## monoclinic PtGeO₃ [C2/c]
ML-HSE06 results
electronic permittivity: 4.41

## monoclinic La₄Ga₃CuO₁₁ (lanthanum gallium copper oxide) [P2₁/c]
ML-HSE06 results
electronic permittivity: 4.13

## monoclinic Dy₂OS₂ [P2₁/c]
ML-HSE06 results
electronic permittivity: 5.50

## monoclinic Cu₂FrBrCl₂ [P2₁/m]
ML-r²SCAN and r²SCAN+rVV10 results
electronic permittivity: 3.50

## Hg3O(NO3)N [P3m1]
ML-HSE06 results
electronic permittivity: 4.14

## tetragonal Rb₂CaV₄O₁₂ (rubidium calcium vanadium oxide) [P4/nbm]
ML-r²SCAN results
electronic permittivity: 3.16

## triclinic CeK₂Sb₂As₂O₁₁ [P1]
ML-HSE06 results
electronic permittivity: 3.43

## triclinic BaFe₃As₃O₁₂ [P1]
ML-HSE06 results
electronic permittivity: 3.49

## monoclinic NaLuSe₂O₈ [C2/m]
ML-r²SCAN results
electronic permittivity by r2SCAN: 2.74

## orthorhombic Sr₂CuO₃ (strontium copper oxide) [Immm]
ML-PBEsol+U results
electronic permittivity: 6.20

## monoclinic Zn₃MnHo₈O₁₆ (zinc manganese holmium oxide) [Cm]
ML-HSE06, on the structure from r²SCAN+U results
electronic permittivity: 3.70

## Mn5TlCoS2O16 [C2/m]
ML-HSE06, on the structure from r²SCAN+U results
electronic permittivity: 3.69

## Al4GeC4 [P63mc]
ML-r²SCAN results
electronic permittivity by r2SCAN: 7.30

## Ti(CN2)2 [Pbcn]
ML-r²SCAN results
electronic permittivity by r2SCAN: 6.11

## orthorhombic Mg₃MoN₄ (magnesium molybdenum nitride) [Pmn2₁]
ML-r²SCANh results
electronic permittivity: 4.70

## Ag2S2O5 [C2]
ML-r²SCANh results
electronic permittivity: 3.29

## orthorhombic FeCaOTe [Cmc2₁]
ML-r²SCAN and HSE06 results
electronic permittivity: 5.64

## triclinic Sr₃Lu₄Sc₂O₁₂ (strontium lutetium scandium oxide) [P-1]
ML-r²SCAN0 results
electronic permittivity: 3.47

## tetragonal NpOAt [P4/nmm]
ML-r²SCAN results
electronic permittivity by r2SCAN: 5.76

## Ti2HfO6 [P-31m]
ML-r²SCAN results
electronic permittivity: 5.87

## RbBa4Nb3Pt2O14 [P-1]
ML-HSE06 results
electronic permittivity: 4.93

## triclinic Gd₃Au₅O₁₂ (gadolinium gold oxide) [P-1]
ML-HSE06, on the structure from r²SCAN results
electronic permittivity in HSE06: 5.42

## Hf2PdO6 [P42/mnm]
ML-HSE06 results
electronic permittivity: 5.45

## LaTaS4 [Cmc21]
ML-r²SCAN results
electronic permittivity: 9.1